Estimates, from a fitted model

compound | ML-estimated formation enthalpy [eV/atom]
Cu$_{3}$AsO$_{4}$ is -0.92
Gd$_{3}$O$_{4}$ is -3.76
LiZrVF$_{10}$ is -3.31
AgPCO is -0.38
Si4N3 is -0.83
K$_{3}$Li(MoO$_{4}$)$_{2}$ is -2.23
Gd$_{4}$CO$_{8}$ is -3.39
MnPd$_{2}$O$_{4}$F$_{2}$ is -1.21